Values estimated by a neural network for materials that may not exist

We ran an ML model of the study of a defect (r2SCAN, against HSE06's band edges) on interstitial carbon (C_i) in Er3Ga5O12 garnet (remark: further charges may be stable) and found that its defect's formation energy in mid-gap, under the growth that favours it is 4.13 eV.

We ran ML-HSE06 on K2Cu2PaSe4 in #12 and found that its estimated band gap is 1.65 eV.

When the (331) surface of Pt7Al in Fm-3m is calculated with ML-r2SCAN, the surface energy is 1.89 J/m².

We ran ML-HSEsol on Tl3Ce3NpS8 in #24 (remark: without LO-TO splitting) and found that its highest zone-center phonon frequency is 298 cm⁻¹.

When non-crystalline Ge0.39Se0.25Si0.22Al0.14 is calculated with ML-r2SCAN+rVV10 (remark: a learned potential made the glass), the Young's modulus is 71 GPa.

When non-crystalline S0.66Ge0.34 is calculated with ML-r2SCAN+rVV10 (remark: a learned potential made the glass), the density is 2.71 g/cm³.

When BaMg2Zr3Pt2 in #160 is calculated with ML-r2SCAN+rVV10, the plasma frequency is 2.43 eV.

We ran ML-r2SCAN on non-crystalline Ba0.5Al0.5O1.25 (remark: a learned potential made the glass) and found that its static dielectric constant is 12.4.